Estimated by a model fitted to DFT

Task: estimate the ML-r²SCAN+rVV10 result for I41/amd YSi2(001) on R-3m Sr3P2O8(0001) (remark: this method failed a lab check: work of separation).
Answer: work of separation (WoS) 0.4 J/m²

Task: estimate the ML-r²SCAN+rVV10 result for Os(0001) on Ni2B(101) (CuAl2 structure) (remark: this method has passed no lab check, and failed one on pairs that react).
Answer: interfacial cleavage energy 5.2 J/m²

Task: estimate the ML-r²SCAN+rVV10 result for tetragonal YSi2(001)/MoSe2(0001) (remark: this method failed a lab check: work of separation).
Answer: work of separation (WoS) 0.4 J/m²

Task: estimate the ML-r²SCAN+rVV10 result for P63/mmc Sr(10-10) on P63/mmc WS2(0001) (remark: this method failed a lab check: work of separation).
Answer: work of separation (WoS) 1 J/m²

Q: What does ML-r²SCAN+rVV10 give for ZnSe(110)/RuSb2(110)?
A: The work of separation (WoS) is 0.5 J/m².

Task: estimate the ML-r²SCAN+rVV10 result for BaNb4O6(100)/SiO2(100) [P41212] (remark: this method failed a lab check: work of separation).
Answer: work of separation (WoS) 2.7 J/m²

Q: What does ML-r²SCAN+rVV10 give for Al(001) on PbO(001) (remark: this method failed a lab check: a work of adhesion's change between two substrates)?
A: The interfacial cleavage energy is 0.4 J/m².

Q: What does ML-r²SCAN+rVV10 give for PtSi(011)/YB6(110)?
A: The work of separation (WoS) is 2.4 J/m².

Q: What does ML-r²SCAN+rVV10 give for tetragonal YSi2(103)/CaGa2As2(10-14) (remark: this method failed a lab check: work of separation)?
A: The work of separation (WoS) is 1 J/m².

Task: estimate the ML-r²SCAN+rVV10 result for Fm-3m La(100) on P42/mnm MoO2(100).
Answer: work of separation (WoS) 3.3 J/m²

Q: What does ML-r²SCAN+rVV10 give for Ti9Se2(010)/RuSi(110) (remark: this method failed a lab check: work of separation)?
A: The work of separation (WoS) is 3 J/m².

Q: What does ML-r²SCAN+rVV10 give for SrF2(111)/trigonal Pr2O3(01-11)?
A: The work of separation (WoS) is 0.9 J/m².

Q: What does ML-r²SCAN+rVV10 give for Hf5Te4(110)/K2SO4(001) (remark: this method failed a lab check: work of separation)?
A: The work of separation (WoS) is 0.7 J/m².

Q: What does ML-r²SCAN+rVV10 give for P6/mmm YCu5(0001) on R-3m LiPb(11-20)?
A: The work of separation (WoS) is 1.8 J/m².

Task: estimate the ML-r²SCAN+rVV10 result for Nb4AlC3(0001)/CoSi(111).
Answer: work of separation (WoS) 4.8 J/m²

Q: What does ML-r²SCAN+rVV10 give for Ni3Se2(10-11)/Cu15Si4(100)?
A: The work of separation (WoS) is 1.7 J/m².

Q: What does ML-r²SCAN+rVV10 give for Fm-3m Ag(100) on Pnma CoB(210)?
A: The work of separation (WoS) is 2.6 J/m².

Q: What does ML-r²SCAN+rVV10 give for cubic GaN(110)/rhombohedral Ga2O3(0001)?
A: The work of separation (WoS) is 1.8 J/m².

Task: estimate the ML-r²SCAN+rVV10 result for Ta2N(10-10)/cubic CdSe(110) (remark: this method failed a lab check: work of separation).
Answer: work of separation (WoS) 1.7 J/m²

Q: What does ML-r²SCAN+rVV10 give for hexagonal ZnS(10-10) [4H polytype]/KMgF3(100)?
A: The work of separation (WoS) is 0.4 J/m².

Q: What does ML-r²SCAN+rVV10 give for Al3Sc(111) on Nb2O5(110) (remark: this method failed a lab check: a work of adhesion's change between two substrates)?
A: The interfacial cleavage energy is 1.6 J/m².

Q: What does ML-r²SCAN+rVV10 give for NiS(11-20)/Nb3Se4(11-20)?
A: The work of separation (WoS) is 0.8 J/m².

Q: What does ML-r²SCAN+rVV10 give for TbHg(110)/TaN(10-11) [P-62m]?
A: The work of separation (WoS) is 2.9 J/m².

Task: estimate the ML-r²SCAN+rVV10 result for P63/mmc Zr(10-11) on Fm-3m Pt(100).
Answer: work of separation (WoS) 6.3 J/m²

Q: What does ML-r²SCAN+rVV10 give for Cu(100)/SiO2(001) [P43212] (remark: this method failed a lab check: work of separation)?
A: The work of separation (WoS) is 1.9 J/m².

Q: What does ML-r²SCAN+rVV10 give for Y2Ti2O7(110)/Li2Se(110)?
A: The work of separation (WoS) is 0.7 J/m².

Q: What does ML-r²SCAN+rVV10 give for Fm-3m Co2MnGe(111) on C2/c PrNbO4(22-1) (remark: this method failed a lab check: work of separation)?
A: The work of separation (WoS) is 1.9 J/m².

Q: What does ML-r²SCAN+rVV10 give for Mo5Ge3(100)/InI(010) (remark: this method failed a lab check: work of separation)?
A: The work of separation (WoS) is 1.1 J/m².

Q: What does ML-r²SCAN+rVV10 give for Ni3Ge(110)/NaInSe2(10-14) (remark: this method failed a lab check: work of separation)?
A: The work of separation (WoS) is 1.8 J/m².

Task: estimate the ML-r²SCAN+rVV10 result for Ni3Si(100)/BaH2(001) (remark: this method failed a lab check: work of separation).
Answer: work of separation (WoS) 2 J/m²

Task: estimate the ML-r²SCAN+rVV10 result for Hf5Si3(0001)/CuAu(110).
Answer: work of separation (WoS) 3.7 J/m²

Task: estimate the ML-r²SCAN+rVV10 result for Ir(001) on SrMoO4(112) (remark: this method failed a lab check: a work of adhesion's change between two substrates).
Answer: interfacial cleavage energy 1 J/m²